Estimates for ideal, clean interfaces

{"compound": "Ni(100)/Si(110)", "method": "surrogate r2SCAN+rVV10", "remark": "this method failed a lab check: work of separation", "interface separation energy [J m⁻²]": 4.4}
{"compound": "Ni(111)/TiO2(110) (P42/mnm)", "method": "surrogate r2SCAN+rVV10", "remark": "this method failed a lab check: work of separation", "interface separation energy [J m⁻²]": 1.3}
{"compound": "I4/mmm ZrH2(101) on R-3m RbTmO2(0001)", "method": "surrogate r2SCAN+rVV10", "remark": "this method failed a lab check: work of separation", "interface separation energy [J m⁻²]": 0.3}
{"compound": "TaSi2(10-10)/HfSe3(001)", "method": "surrogate r2SCAN+rVV10", "remark": "this method failed a lab check: work of separation", "interface separation energy [J m⁻²]": 1.7}
{"compound": "Ta(110) on Hf-ended HfB2(0001) (aluminium diboride structure)", "method": "surrogate r2SCAN+rVV10", "remark": "this method has passed no lab check, and failed one on pairs that react", "work of interfacial separation per unit area [J m⁻²]": 5}
{"compound": "RbErO2(0001)/ScAl3C3(10-12)", "method": "surrogate r2SCAN+rVV10", "interface separation energy [J m⁻²]": 0.6}
{"compound": "HfN(100)/NbTe4(110)", "method": "surrogate r2SCAN+rVV10", "interface separation energy [J m⁻²]": 1.1}
{"compound": "P6/mmm SrPd5(0001) on Fm-3m Th(111)", "method": "surrogate r2SCAN+rVV10", "interface separation energy [J m⁻²]": 4.3}
{"compound": "NdMg2(111)/Nb3Pt(111)", "method": "surrogate r2SCAN+rVV10", "interface separation energy [J m⁻²]": 3.2}
{"compound": "R-3m KErTe2(10-11) on P-3m1 Mg3Sb2(0001)", "method": "surrogate r2SCAN+rVV10", "interface separation energy [J m⁻²]": 0.5}
{"compound": "R-3m Bi2Te3(0001) on P63/mmc WSe2(0001)", "method": "surrogate r2SCAN+rVV10", "interface separation energy [J m⁻²]": 0.3}
{"compound": "PtSb(10-10)/SrCuAs(10-12)", "method": "surrogate r2SCAN+rVV10", "remark": "this method failed a lab check: work of separation", "interface separation energy [J m⁻²]": 1.2}
{"compound": "Pd3B(010)/Si(110)", "method": "surrogate r2SCAN+rVV10", "remark": "this method failed a lab check: work of separation", "interface separation energy [J m⁻²]": 3.2}
{"compound": "Cu2CdGeTe4(103)/hexagonal MoS2(0001)", "method": "surrogate r2SCAN+rVV10", "interface separation energy [J m⁻²]": 0.2}
{"compound": "CaMg2Sb2(0001)/BeO(0001)B", "method": "surrogate r2SCAN+rVV10", "interface separation energy [J m⁻²]": 1.1}
{"compound": "Ac(100)/TiIr3(110)", "method": "surrogate r2SCAN+rVV10", "interface separation energy [J m⁻²]": 3.7}
{"compound": "Fm-3m ThGe(100) on P4/nmm BaHI(001)", "method": "surrogate r2SCAN+rVV10", "remark": "this method failed a lab check: work of separation", "interface separation energy [J m⁻²]": 0.3}
{"compound": "NbP(103)/PtAl(110)", "method": "surrogate r2SCAN+rVV10", "interface separation energy [J m⁻²]": 2.5}
{"compound": "P63/mmc Ta3AlC2(0001) on P-3m1 ZrS2(0001)", "method": "surrogate r2SCAN+rVV10", "remark": "this method failed a lab check: work of separation", "interface separation energy [J m⁻²]": 2.1}
{"compound": "Hf3Ge2(110)/Tm(10-10)", "method": "surrogate r2SCAN+rVV10", "interface separation energy [J m⁻²]": 3.2}
{"compound": "Sc2O2S(0001)/Sb2Te2Se(0001)", "method": "surrogate r2SCAN+rVV10", "interface separation energy [J m⁻²]": 0.2}
{"compound": "Ce(001) on Ta-ended Ta2B(001) (CuAl2 structure)", "method": "surrogate r2SCAN+rVV10", "remark": "this method has passed no lab check, and failed one on pairs that react", "work of interfacial separation per unit area [J m⁻²]": 3}
{"compound": "KNdTe2(0001)/Li2Te(111)", "method": "surrogate r2SCAN+rVV10", "interface separation energy [J m⁻²]": 0.5}
{"compound": "V8N(100)/CoGa3(001)", "method": "surrogate r2SCAN+rVV10", "interface separation energy [J m⁻²]": 3.9}
{"compound": "Pm-3m ScPt3(100) on Pm-3m BaSnO3(100)", "method": "surrogate r2SCAN+rVV10", "remark": "this method failed a lab check: work of separation", "interface separation energy [J m⁻²]": 2.9}
{"compound": "Sr(001) on Ta-ended TaB2(0001) (aluminium diboride structure)", "method": "surrogate r2SCAN+rVV10", "remark": "this method has passed no lab check, and failed one on pairs that react", "work of interfacial separation per unit area [J m⁻²]": 1.8}
{"compound": "P63/mmc Mg(10-11) on I41/amd YSi2(103)", "method": "surrogate r2SCAN+rVV10", "interface separation energy [J m⁻²]": 1.4}
{"compound": "Pm-3m CoGa(110) on R-3m TlBiS2(10-14)", "method": "surrogate r2SCAN+rVV10", "remark": "this method failed a lab check: work of separation", "interface separation energy [J m⁻²]": 1.4}
{"compound": "SrY2O4(001)/LaOF(100)", "method": "surrogate r2SCAN+rVV10", "interface separation energy [J m⁻²]": 1}
{"compound": "cubic C(111)/Xe(110)", "method": "surrogate r2SCAN+rVV10", "interface separation energy [J m⁻²]": 0.3}
{"compound": "P63/mmc Ru(10-11) on P6/mmm YGa2(0001)", "method": "surrogate r2SCAN+rVV10", "interface separation energy [J m⁻²]": 3.7}
{"compound": "La(111) on HfSi2(101) (C49 structure)", "method": "surrogate r2SCAN+rVV10", "remark": "this method has passed no lab check, and failed one on pairs that react", "work of interfacial separation per unit area [J m⁻²]": 2.7}